ML estimates for known or invented materials (not first-principles results):

Formula & Method & Remark & ΔE_form [eV/atom] \\
\hline
Si0.5Ga0.29W0.21O2.06 glass & ML-r2SCAN+rVV10 & a learned potential made the glass & -2.47 \\
amorphous Zn78Zr15Sn7 oxide & ML-r2SCAN+rVV10 & a learned potential made the glass & -1.98 \\
Se0.46La0.38Hf0.16 glass & ML-r2SCAN+rVV10 & a learned potential made the glass & -1.64 \\
Al0.54Sc0.3N0.11H0.05 glass (density 2.337 g/cm³) & ML-r2SCAN+rVV10 & a learned potential made the glass & -0.48 \\
amorphous (La$_{2}$O$_{3}$)$_{0.397}$(B$_{2}$O$_{3}$)$_{0.181}$(Al$_{2}$O$_{3}$)$_{0.147}$(SiO$_{2}$)$_{0.276}$ & ML-r2SCAN+rVV10 & a learned potential made the glass & -3.37 \\
amorphous Hf57Sc43 oxynitride with 13% N & ML-r2SCAN+rVV10 & a learned potential made the glass & -3.49 \\
Hf0.47Zr0.34W0.1Lu0.09O2.06 glass & ML-r2SCAN+rVV10 & a learned potential made the glass & -3.51 \\
amorphous Sb21Ge18Se50Te11 & ML-r2SCAN+rVV10 & a learned potential made the glass & -0.15 \\
non-crystalline Nb0.77Zr0.16B0.07 & ML-DFT (r2SCAN) & a learned potential made the glass & 0.10 \\
Al0.88Ta0.12O1.62 glass & ML-r2SCAN+rVV10 & a learned potential made the glass & -3.19 \\
In0.58Si0.29Mg0.13O1.58 glass & ML-r2SCAN+rVV10 & a learned potential made the glass & -2.30 \\
La0.51Hf0.21Pb0.22Si0.06O1.52 glass & ML-r2SCAN+rVV10 & a learned potential made the glass & -3.25 \\
Te0.61Zr0.18Nb0.16Al0.05O2.06 glass & ML-r2SCAN+rVV10 & a learned potential made the glass & -1.95 \\
Al0.4Ta0.4Sr0.2O1.8 glass & ML-r2SCAN+rVV10 & a learned potential made the glass & -3.19 \\
amorphous Si68Zr17Al15 oxynitride with 8% N & ML-r2SCAN+rVV10 & a learned potential made the glass & -2.91 \\
amorphous Sb87Sn7Ta6 oxide & ML-r2SCAN+rVV10 & a learned potential made the glass & -1.54 \\